# Neural-network predictions for possibly hypothetical materials (not simulated directly)

Compound, Space group, Functional, Result
HfMgS6Sc2, R3, ML-HSE, high-frequency relative permittivity 6.6
CsCuO2, I41/amd, ML-HSE, high-frequency relative permittivity 3.4
C4H6HgN8S2, P21/c, ML-r²SCAN, r2SCAN high-frequency relative permittivity 3.4
GeO10P2U, Pa-3, ML-HSE, high-frequency relative permittivity 3.0
GaN6P3, C2/c, ML-r2SCAN and r2SCAN+rVV10, high-frequency relative permittivity 4.5
GePtSe4, C2/m, ML-r2SCAN and r2SCAN+rVV10, high-frequency relative permittivity 14
Bi2F8Ni, C2/m, ML-r2SCAN+U and HSE06, high-frequency relative permittivity 2.8
AgO2Tm, I41/amd, ML-r²SCAN, r2SCAN high-frequency relative permittivity 4.9
La2O12W3, C222, ML-r²SCAN, r2SCAN high-frequency relative permittivity 3.2
Sr3BaO4, Cmmm, ML-HSE, high-frequency relative permittivity 3.4
F10Ga3Rb, Fm-3m, ML-HSE, high-frequency relative permittivity 2.0
BO4PbY, Pnma, ML-r²SCAN, high-frequency relative permittivity 4.0
Ag2I3Na, Cmcm, ML-r²SCAN, r2SCAN high-frequency relative permittivity 3.9
Ba4GeO6, R-3c, ML-r²SCAN, r2SCAN high-frequency relative permittivity 4.0
Mg2Mn2MoO12RuSr2, P-1, ML-HSE, high-frequency relative permittivity 5.1
K3O4P, Pnma, ML-HSE, high-frequency relative permittivity 2.3